Estimates for ideal, clean interfaces

| crystal | method | remark | W_sep [J m⁻²] |
|---|---|---|---|
| Fm-3m ZrC(100) on P63/m Ti3Se4(10-10) | estimated r2SCAN+rVV10 | - | 1.52 |
| cubic Cu3Au(111)/hexagonal Ta5N6(0001) | estimated r2SCAN+rVV10 | - | 2.69 |
| I4/mmm Ca4P2O(001) on Cmcm KCuO2(010) | estimated r2SCAN+rVV10 | - | 0.93 |
| cubic ZrC(100)/cubic C(110) | estimated r2SCAN+rVV10 | this method failed a lab check: work of separation | 2.28 |
| I41/amd YSi2(001) on C2/m Nb6C5(021) | estimated r2SCAN+rVV10 | - | 2.53 |
| Mg(0001) in contact with rutile-type GeO2(101) | estimated r2SCAN+rVV10 | this method failed a lab check: a work of adhesion's change between two substrates | 3.19 |
| fluorite CaF2(110)/cubic SnTe(110) | estimated r2SCAN+rVV10 | - | 0.34 |
| α-Nd2S3(101)/cubic ZnSe(110) | estimated r2SCAN+rVV10 | - | 0.5 |